In place of calculations or measurements, all entries below give a machine-learned model's estimate of what the named method would yield. Some random noise has been added.

Result for the B-on-Si substitution as a nearest neighbour of the Nb-on-Si substitution in SiGe, ordered as zinc blende (the real alloy is random), estimated HSE06 level, neutral-pair binding energy: about 1.3 eV.
For Se at a site normally held by Si at the buried interface of ScNiSi (relaxed from COD 1523283)-covered Si(111) (remark: an idealized interface), the interface segregation energy (lowest-energy interface site minus semiconductor bulk site) at the estimated r2SCAN level of theory is -2.4 eV.
Q: What is the estimated HSE06 defect-defect binding energy for a complex of the Ta_Si substitutional defect and the Cr-on-Si substitution at nearest-neighbour separation in SiGe, ordered as zinc blende (the real alloy is random) (remark: all defects neutral)? A: 1.4 eV.
In the case of a film of Pt(001) on rock salt-type KCl(110) with S at a dose of 2.9e14 cm^-2 at the interface (remark: this method failed a lab check: a work of adhesion's change between two substrates), the relaxed interfacial work of separation from estimated r2SCAN+rVV10 is 0.2 J/m2.
The value we adopt for the estimated HSE06 binding energy (neutral pair relative to its separate neutral parts, positive if bound) of the nearest-neighbour configuration of one Ti atom in place of a host Si atom and one Mn atom in place of a host Si atom in Si (Fd-3m) is about 1.1 eV.
According to estimated r2SCAN+rVV10, the relaxed work of adhesion for the W(110)/WSi2(101) (molybdenum disilicide structure) interface with Cl at 8.6 atoms per nm² (remark: this method has passed no lab check, and failed one on pairs that react) equals 0.4 J/m².
